Output of a DFT surrogate for real and hypothetical materials (not calculations):

Ga3CuPd in Pnma, No. 62 | ML-DFT-r2SCAN | imaginary dielectric function ε_2 (interband only) at 1.5 eV 33.7
LaCu5Si in P-62m | ML-DFT-r2SCAN | imaginary dielectric function ε_2 (interband only) at 1.5 eV 21.1
Sr3Ni8W4 in P63mc | ML-DFT-r2SCAN | imaginary dielectric function ε_2 (interband only) at 1.5 eV 29.1
Cd2Zn6MgSr3Sb4O24 in Fm-3m, No. 225 | ML-DFT-r2SCAN | imaginary dielectric function ε_2 (interband only) at 1.5 eV 1.16
NbK2Se2 in R3m, No. 160 | ML-r²SCAN+rVV10 | imaginary dielectric function ε_2 (interband only) at 1.5 eV 2.28
La5YGa6 in Immm | ML-DFT-r2SCAN | imaginary dielectric function ε_2 (interband only) at 1.5 eV 40.6
Cu5NiSr6 in Amm2, No. 38 | ML-DFT-r2SCAN | imaginary dielectric function ε_2 (interband only) at 1.5 eV 15.3
SrCuNb2 in R3m | ML-DFT-r2SCAN | imaginary dielectric function ε_2 (interband only) at 1.5 eV 20.0
SnAu2Fe2 in P4/mbm, No. 127 | ML-r²SCAN+rVV10 | imaginary dielectric function ε_2 (interband only) at 1.5 eV 31.5
Pd3In3La2 in Pmmm, No. 47 | ML-DFT-r2SCAN | imaginary dielectric function ε_2 (interband only) at 1.5 eV 22.2
AlZn2Pd2 in P2/m, No. 10 | ML-DFT-r2SCAN | imaginary dielectric function ε_2 (interband only) at 1.5 eV 13.7
Zr3LaSi3 in R-3, No. 148 | ML-DFT-r2SCAN | imaginary dielectric function ε_2 (interband only) at 1.5 eV 20.0